compound; theory; interface energy E_int [J/m2]
Pd3B on an InAs(110) substrate; ML-DFT (r2SCAN); 0.35
TiGe2 on a ZnO(10-10) substrate; ML-DFT (r2SCAN); -0.58
V3Si on a 4H-SiC(0001) substrate; ML-DFT (r2SCAN); 2.05
Ni3Si on an AlP(001) substrate; ML-DFT (r2SCAN); 1.18